R-3m CdCl2(0001) on R-3m CdCN2(11-20) by ML-r2SCAN+rVV10 with HSE06 band edges => valence band offset (CdCl₂ relative to CdCN₂) -3.64 eV
Pm-3m Ca3SnO(100) on F-43m ScNiBi(110) by ML-r2SCAN+rVV10 with HSE06 band edges => valence band offset (Ca₃SnO relative to ScNiBi) 0.37 eV
RuAs₂(101) on top of SrMg₂As₂(101̄1) by ML-r2SCAN+rVV10 with HSE06 band edges => valence band offset (RuAs₂ relative to SrMg₂As₂) 0.39 eV
Pm-3m CsPbF3(110) on F-43m AlP(110) by ML-r2SCAN+rVV10 with HSE06 band edges => valence band offset (CsPbF₃ relative to AlP) -0.48 eV
Cmce Bi2TeO6(111) on P41212 SiO2(101) by ML-r2SCAN+rVV10 with HSE06 band edges => valence band offset (Bi₂TeO₆ relative to SiO₂) 1.19 eV
CaS(100) on top of SrCN₂(011̄2) by ML-r2SCAN+rVV10 with HSE06 band edges => valence band offset (CaS relative to SrCN₂) 0.50 eV
Pnma CaSnO3(001) on P-3m1 Ba3MgNb2O9(11-20) by ML-r2SCAN+rVV10 with HSE06 band edges => valence band offset (CaSnO₃ relative to Ba₃MgNb₂O₉) -0.25 eV
BiPO₄(101̄0) on top of B₄C(010) by ML-r2SCAN+rVV10 with HSE06 band edges => valence band offset (BiPO₄ relative to B₄C) -1.81 eV